Learned estimates of DFT results for possibly hypothetical materials (not calculations)

When a film of RbSmSe2(10-11) [R-3m] on Co2OBrH(010) [Cmme] is calculated with ML-r2SCAN+rVV10 with HSE06 band edges (remark: 4f levels left out), the valence band offset Ev(film) − Ev(substrate) is 0.5 eV.